Machine-learning estimates, not calculations

Zr₅Te₄(100)/Nb₃Sn(100) interface
functional: ML-estimated r2SCAN+rVV10
work of separation W_sep: 1.5 J/m²

fcc Co(111)/Hf₃Si₂(100) interface
functional: ML-estimated r2SCAN+rVV10
work of separation W_sep: 3.7 J/m²

SrNbO₃(010)/SrSnO₃(010) interface
functional: ML-estimated r2SCAN+rVV10
remark: this method failed a lab check: work of separation
work of separation W_sep: 3.3 J/m²

YCu₅(10-10)/Lu(0001) interface
functional: ML-estimated r2SCAN+rVV10
work of separation W_sep: 3.2 J/m²

TaRu(111)/BeTe(110) interface
functional: ML-estimated r2SCAN+rVV10
remark: this method failed a lab check: work of separation
work of separation W_sep: 2.1 J/m²

LuIr₂(111)/ZnCN₂(100) interface
functional: ML-estimated r2SCAN+rVV10
remark: this method failed a lab check: work of separation
work of separation W_sep: 2 J/m²

CrB(111)/Ti₂O(0001) interface
functional: ML-estimated r2SCAN+rVV10
work of separation W_sep: 5.4 J/m²

Ta₄AlC₃(0001)/Nb₃Au(100) interface
functional: ML-estimated r2SCAN+rVV10
work of separation W_sep: 4.8 J/m²

AgI(110)/GaAs(110) interface
functional: ML-estimated r2SCAN+rVV10
work of separation W_sep: 0.4 J/m²

YCu₅(10-10)/SrHg(111) interface
functional: ML-estimated r2SCAN+rVV10
work of separation W_sep: 1.8 J/m²

In(001)/PdGa(100) interface
functional: ML-estimated r2SCAN+rVV10
work of separation W_sep: 1.7 J/m²

P63/mmc GaS(0001) on Fm-3m GeTe(111)
functional: ML-estimated r2SCAN+rVV10
work of separation W_sep: 0.2 J/m²

Sn(110)/Ba₂ZrO₄(001) interface
functional: ML-estimated r2SCAN+rVV10
remark: this method failed a lab check: work of separation
work of separation W_sep: 0.6 J/m²

Im-3m Mo(110) on Pm-3m ScPt3(111)
functional: ML-estimated r2SCAN+rVV10
work of separation W_sep: 4.6 J/m²

AlPO₄(10-10)/orthorhombic BiVO₄(010) interface
functional: ML-estimated r2SCAN+rVV10
work of separation W_sep: 0.9 J/m²

TiO(20-1)/PtCoO₂(01-12) interface
functional: ML-estimated r2SCAN+rVV10
work of separation W_sep: 3.3 J/m²